Neural-network predictions for known or invented materials:

A neutral Se vacancy in BiSc7Se12 (C2/m) (Se-rich) was studied in ML-r2SCAN+rVV10, where its ΔE$_{f}$ equals 2.7 eV.
Within ML-HSE06, CaS$_{2}$O$_{7}$ (calcium pyrosulfate) (P$\bar{1}$, no. 2) is found to have a high-frequency relative permittivity of 2.1.
The (011) surface of Nb4BeC2 (Cmcm) was studied in ML-r2SCAN, where its surface energy γ equals 2.7 J/m².
Within ML-r2SCAN with hybrid band edges, La$_{0.6}$Ga$_{0.4}$O$_{1.5}$ on top of gallium nitride (remark: a learned potential made the glass; this method failed a lab check) is found to have a conduction-band offset ΔE$_{c}$ (insulator relative to the semiconductor) of 1.4 eV.
Within ML-r2SCAN+rVV10 with HSE06 band edges, monolayer WSi2N4 on TaC(100) (remark: this method failed a lab check) is found to have a Schottky barrier to the conduction band of 0.4 eV.
Within ML-r2SCAN+rVV10, Hf$_{0.82}$La$_{0.18}$O$_{1.637}$N$_{0.182}$ glass (remark: a learned potential made the glass) is found to have an E of 134 GPa.
C$_{7}$H$_{7}$ClCuNO (P2$_{1}$/c, no. 14) was studied in ML-r2SCAN+rVV10, where its hole mass equals 9 mₑ.
Within ML-r2SCAN, Pd-doped Ti at 750 K is found to have a ΔG$_{seg}$ (bulk → GB) of -0.3 eV.
Within ML-r2SCAN+U, V2Cr5O15 (P1) is found to have a m$_{e}$* of 10 mₑ.
Within ML-r2SCAN+rVV10 with HSE06 band edges, rhombohedral antimony(0001)/rhombohedral SmSI(0001) (remark: this method failed a lab check; 4f levels left out) is found to have a Schottky barrier to the conduction band of 0.7 eV.
ScAl4GaFe2O12 (P-1) was studied in ML-r2SCAN+U, where its hole mass equals 7 mₑ.
Na$_{3}$Bi$_{3}$TiTe$_{8}$ (R$\bar{3}$m, no. 166) was studied in ML-HSE06, where its high-frequency relative permittivity equals 14.
Within ML-r2SCAN, Zr-doped Ir at 650 K is found to have a ΔG$_{seg}$ (bulk → GB) of -0.8 eV.
Within ML-r2SCAN, the (001) face of CrRh$_{4}$ (I4/m, no. 87) is found to have a work function Φ of 4.6 eV.
NiMg5 (F-43m) was studied in ML-r2SCAN, where its rigidity modulus equals 33 GPa.
Ge$_{18}$Se$_{62}$S$_{20}$ glass was studied in ML-r2SCAN+rVV10 (remark: a learned potential made the glass), where its E equals 12 GPa.